Estimated by a model fitted to DFT

| Formula | Method | Remark | Work of separation [J/m²] |
|---|---|---|---|
| NaTl-type LiGa(111) with a cubic TiN(100) overlayer | ML-r²SCAN+rVV10 | - | 1.16 |
| double perovskite Ca3WO6(001) with a tetragonal Zr3Te(100) overlayer | ML-r²SCAN+rVV10 | this method failed a lab check: work of separation | 2.34 |
| fcc Al(100) with a tetragonal ZrH2(101) overlayer | ML-r²SCAN+rVV10 | - | 2.15 |
| F-43m CuI(110) on R-3m B6As(10-11) | ML-r²SCAN+rVV10 | - | 1.3 |
| cubic MgAg(100) with an orthorhombic MoP2(010) overlayer | ML-r²SCAN+rVV10 | - | 2.07 |
| I4/mcm Zr2Ni(101) on Pnma SrCaGe(001) | ML-r²SCAN+rVV10 | this method failed a lab check: work of separation | 1.52 |
| orthorhombic ScAlN2(010) [wurtzite (10-10)] with a rock-salt PaN(100) overlayer | ML-r²SCAN+rVV10 | this method failed a lab check: work of separation | 1.65 |
| hexagonal InGaO3(0001) with a monoclinic MoO2(100) overlayer | ML-r²SCAN+rVV10 | this method failed a lab check: work of separation | 1.81 |
| anatase-structured TiO2(001) with an Ir(111) overlayer | ML-r²SCAN+rVV10 | this method failed a lab check: a work of adhesion's change between two substrates | 1.34 |
| fcc Ag(100) with a hexagonal NbSe2(0001) overlayer | ML-r²SCAN+rVV10 | - | 1.29 |
| cubic SrF2(110) with a hexagonal MnSb(10-10) overlayer | ML-r²SCAN+rVV10 | this method failed a lab check: work of separation | 0.4 |
| α-Ga(111) with a hexagonal Ta3AlC2(0001) overlayer | ML-r²SCAN+rVV10 | - | 3.54 |
| orthorhombic Ag2BaSnSe4(010) with a trigonal MgI2(0001) overlayer | ML-r²SCAN+rVV10 | - | 0.19 |
| I4/mmm VNi3(101) on Fd-3m ZrMo2(110) | ML-r²SCAN+rVV10 | - | 5.34 |
| cubic Na2Se(110) with an orthorhombic Ag2SiO3(001) overlayer | ML-r²SCAN+rVV10 | - | 1.45 |
| P4/mmm PdHg(101) on R-3m CaUO4(01-12) | ML-r²SCAN+rVV10 | this method failed a lab check: work of separation | 0.61 |
| cubic ErAuSn(110) with a monoclinic Bi2In4S9(001) overlayer | ML-r²SCAN+rVV10 | - | 1.7 |
| ε-Cu15Si4(110) with a fcc Ag(110) overlayer | ML-r²SCAN+rVV10 | - | 2.44 |
| Pna21 CdP2(100) on P-3m1 AgScSe2(10-12) | ML-r²SCAN+rVV10 | - | 0.67 |
| hexagonal TaSi2(0001) with a cubic Ir(111) overlayer | ML-r²SCAN+rVV10 | - | 5.83 |
| pyrite-type PdSb2(111) with a cubic HoTl(111) overlayer | ML-r²SCAN+rVV10 | - | 2.74 |
| tetragonal AlInP2(100) [zincblende (110)] with an orthorhombic SrSnO3(010) overlayer | ML-r²SCAN+rVV10 | - | 2.07 |
| cubic Co2MnGa(110) with a C49 ZrSi2(021) overlayer | ML-r²SCAN+rVV10 | - | 3.42 |
| rhombohedral Ba2NF(01-12) with a tetragonal TiAlN2(001) [rock salt (100)] overlayer | ML-r²SCAN+rVV10 | this method failed a lab check: work of separation | 0.45 |